Surrogate-model predictions for real and hypothetical materials (not calculations)

compound; method; remark; electron barrier [eV]
LaS deposited on O-terminated diamond(110); ML-r²SCAN with HSE06 band edges; this method failed a lab check; 3.31
Ti2Ga3 deposited on Si(001), with Te segregated at the interface; ML-r²SCAN with HSE06 band edges; this method failed a lab check; 0.27
YGa2 deposited on H-terminated diamond(111); ML-r²SCAN with HSE06 band edges; this method failed a lab check; 4.05
Sc3RuC4 deposited on BAs(001); ML-r²SCAN with HSE06 band edges; this method failed a lab check; 1.00